A fitted model's guesses for real and hypothetical materials.

A dilute S solute in Ti [Pm-3n, #223] was studied in ML-r²SCAN, where its enthalpy of solution from the pure element equals -1.94 eV.
A dilute La solute in Cr [Im-3m, #229] was studied in ML-r²SCAN, where its enthalpy of solution from the pure element equals 4.81 eV.